{"compound": "monoclinic Cu2ZnSiTe2S2", "space_group": "C2, #5", "method": "ML-r²SCAN", "calculated density [g/cm^3]": 5.06}